ML estimates for real and hypothetical materials

- AlGa2SbO6 [P1]: ML-r2SCAN+U predicted change in the smallest direct energy gap per unit volumetric strain -0.85 eV
- La$_4$FeS$_2$ [Cmcm]: ML-r2SCAN+rVV10 absorptive part of the interband relative permittivity at 0.5 eV 50
- Al$_7$S$_{10}$ [R32]: ML-DFT (r2SCAN) highest longitudinal piezoelectric coefficient g 32 mV m/N
- Ta$_{0.59}$Sr$_{0.41}$O$_{1.885}$ glass: ML-r2SCAN with HSE06's shift (remark: a learned potential made the glass; this method failed a lab check) n at 633 nm 1.923
- Sc$_2$Ti$_3$O$_9$ [C2/m]: ML-r2SCAN shifted to the HSE06 gap Abbe number (ν$_d$) 22.8
- Mg$_4$CuGa [C2/c]: ML-DFT (r2SCAN) modulus of elasticity 54 GPa
- HgCd(SGeN)$_4$ [I$\bar{4}$]: ML-DFT (r2SCAN) lattice vibrational free energy at 600 K -84 meV/atom
- Ca$_2$PdAuN [P4/mmm]: ML-DFT (r2SCAN) volume-normalized absorption cross section of a small nanosphere in water (400–700 nm) 24.6 μm²/μm³
- Y$_{0.42}$Zr$_{0.3}$Ta$_{0.28}$O$_{1.93}$ glass: ML-r2SCAN with HSE06's shift (remark: a learned potential made the glass; this method failed a lab check) n at 633 nm 2.095
- MgAg$_3$Au$_2$ [R32]: ML-DFT (r2SCAN) real part of the relative permittivity at 633 nm -18.7
- PdIn$_8$Ge$_2$ [C2/m]: ML-DFT (r2SCAN) energy of formation including the spin-orbit interaction -0.04 eV/atom
- Cs$_3$RbGa$_2$Sb$_2$ [Pm]: ML-r2SCAN + spin-orbit coupling valence-band spin-splitting coefficient α 0.1944 eV Å
- Ca$_2$PtSnO$_6$ [P2$_1$/c]: ML-r2SCAN shifted to the HSE06 gap n(589 nm) 2.35
- C$_{12}$H$_{12}$Tb$_2$O$_{16}$ [R$\bar{3}$m]: ML-r2SCAN+rVV10 elastic stiffness constant C$_{13}$ 29 GPa
- SrOSi3 [I4mm]: ML-DFT (r2SCAN) elastic stiffness constant C$_{44}$ 54.6 GPa
- CuC$_4$H$_{12}$I$_4$ [C2/m]: ML-r2SCAN+rVV10 elastic stiffness constant C$_{44}$ 6.7 GPa
- Ti$_3$PdPt$_2$ZnIn$_2$ [Amm2]: ML-DFT (r2SCAN) reflectivity (450 nm) 50.5 %
- Na$_3$AsOS$_3$ [Cmc2$_1$]: ML-DFT (r2SCAN) maximum longitudinal piezoelectric stress coefficient 0.29 C/m2
- RhHfF$_6$ [P$\bar{1}$]: ML-hybrid DFT (HSE06) predicted smallest direct band-gap energy E$_g$,dir 3.26 eV
- La4SbTe2S [P2/m]: ML-r2SCAN+rVV10 elastic stiffness constant C$_{66}$ 35.8 GPa
- RbScP$_2$S$_6$ [Fdd2]: ML-r2SCAN+rVV10 zero-point energy (ZPE) 47.6 meV/atom
- Ti$_2$PbC MAX phase, neutral vacant Pb site (Va$_{\mathrm{Pb}}$), Pb-rich: ML-DFT (r2SCAN) formation energy before geometry optimization 1.90 eV
- Ba$_4$Pt [Cmmm]: ML-r2SCAN+rVV10 plasmonic quality factor −ε$_1$/ε$_2$ at 633 nm 0.67
- K$_8$Fe$_3$O$_8$ [Pmc2$_1$]: ML-r2SCAN+U d(log moment)/d(log volume) 0.08